Surrogate-model predictions

Crystal & Functional & Remark & W$_{sep}$ [J m⁻²] \\
\hline
Zr(0001)/Sc-terminated ScB$_2$(0001) (aluminium diboride type) & ML-estimated r2SCAN+rVV10 & this method has passed no lab check, and failed one on pairs that react & 3.1 \\
Pm-3m Ti3InN(111) on Im-3m Li(111) & ML-estimated r2SCAN+rVV10 & - & 2.1 \\